Surrogate-model predictions

P-3m1 Sm2O2S(01-11) on P21/m Bi2In4S9(001) by ML-r²SCAN+rVV10 → work of separation 0.67 J/m²
Na(110)/SrCuAs(10-10) by ML-r²SCAN+rVV10 (remark: this method failed a lab check: work of separation) → work of separation 0.63 J/m²
I4/m Ti4O5(001) on Fd-3m TiW(110) [bcc (110)] by ML-r²SCAN+rVV10 → work of separation 3.15 J/m²
TaIr3(111)/NbIr3(110) by ML-r²SCAN+rVV10 → work of separation 5.19 J/m²